Zn$_2$La$_2$Cr$_3$MoO$_{12}$ (C2/m, no. 12), (201)-oriented surface, from the bulk band edges by ML-r2SCAN+U => ionization potential (IP) 4.81 eV
TaNiH$_3$ (Cmcm, no. 63) by ML-r²SCAN => shear modulus μ 74 GPa
a-Si$_{0.62}$Ca$_{0.22}$Al$_{0.16}$O$_{1.576}$N$_{0.083}$ by ML-r2SCAN+rVV10 (remark: a learned potential made the glass) => modulus of elasticity 78 GPa
1T-TaSe$_2$/ML Sb$_2$Te$_3$ junction by ML-r2SCAN+rVV10 => work of separation without relaxation 0.29 J m⁻²
a-As$_{33}$Ge$_{12}$Si$_{36}$Te$_{19}$ by ML-r2SCAN with HSE06's shift (remark: a learned potential made the glass; this method failed a lab check) => estimated optical gap E$_{opt}$ from Tauc extrapolation 0.83 eV
crystalline HfTaAl$_2$ gate electrode on amorphous Al$_2$O$_3$, interfacial oxygen 2 nm⁻² by ML-r²SCAN (remark: a learned potential made the glass; this method failed a lab check) => effective metal work function 3.79 eV
IrK₂I₅F (I4mm) by ML-r2SCAN+rVV10 => estimated bandgap energy 0.00 eV
BaGaSn$_2$Au (P4/nmm, no. 129) by ML-r²SCAN => ΔE$_f$ -0.56 eV/atom
Ba$_5$OS$_4$ (I4, no. 79) by ML-r2SCAN+rVV10 (remark: without LO-TO splitting) => maximum zone-center phonon frequency (no LO-TO splitting) 261 cm⁻¹
Co$_2$MnSi (Fm$\bar{3}$m, no. 225), (111)-oriented surface by ML-r²SCAN => workfunction 3.99 eV
CsKGa6Br16 (P-1) by ML-r2SCAN+rVV10 => bulk elastic modulus 10.8 GPa
K2Zr2PtWSe9 (Ima2) by ML-HSE06 + spin-orbit coupling => m$_h$ 1.79 m_0
Cu3H (P6322), (11-21) surface by ML-r²SCAN => workfunction 4.75 eV
caesium hexafluorohafnate (Cs$_2$HfF$_6$) (C2/m, no. 12) by ML-r²SCAN => static ε$_r$ 7.0
Ti$_2$SnO$_5$ (R32, no. 155) by ML-r2SCAN+D4 => bulk elastic modulus 54 GPa
Tl (0001)/ML BiOCl junction by ML-r2SCAN+rVV10 with HSE06 band edges (remark: this method failed a lab check) => electron barrier height -0.42 eV
HoSbO$_4$ (P$\bar{1}$, no. 2), (10$\bar{1}$)-oriented surface by ML-r2SCAN+rVV10 (remark: 4f levels left out) => ionization potential (IP) 6.46 eV
amorphous 53.8TiO$_2$-17La$_2$O$_3$-15.2ZrO$_2$-14SiO$_2$ (mol%) by ML-r2SCAN+rVV10 (remark: a learned potential made the glass) => modulus of elasticity 101 GPa
monolayer Bi2Se3 on MoSi2(110) by ML-r2SCAN+rVV10 with HSE06 band edges (remark: this method failed a lab check) => electron barrier height -0.78 eV
Zn$_2$SnSe$_4$ (I$\bar{4}$, no. 82), F$_{\mathrm{Se}}$, in the growth that favours it most by ML-r2SCAN+rVV10 with HSE06 band edges (remark: further charges may be stable) => formation energy (E$_F$ = E$_g$/2) 1.33 eV
NH$_4$TlBr$_4$ (I4$_1$/a, no. 88) by ML-r2SCAN+rVV10 => m$_h$ 4.0 m_0
Al$_{0.375}$Ga$_{0.625}$As$_{0.6875}$P$_{0.3125}$/GaAs heterojunction grown on GaP(001) by ML-HSE06 + spin-orbit coupling (remark: this method failed a lab check) => ΔE$_v$ (first layer relative to the second layer) -0.41 eV
Ni$_3$HgFe$_2$ (Pm$\bar{3}$m, no. 221) by ML-r2SCAN, quasi-harmonic to first order => mean linear thermal expansion coefficient at 300 K from r2SCAN 13.7 ×10⁻⁶ K⁻¹
Cs$_4$AuH$_2$Cl (P2/m, no. 10) by ML-r2SCAN+rVV10 => m$_h$ 1.58 m_0